titanium carbide (110)–tantalum (110) interface | ML-r2SCAN+rVV10 (remark: this method failed a lab check) | interfacial cleavage energy 5.56 J/m2
TiAl-ended Ti<sub>3</sub>AlN (111)–iridium (001) interface | ML-r2SCAN+rVV10 (remark: this method failed a lab check) | interfacial cleavage energy 6.51 J/m2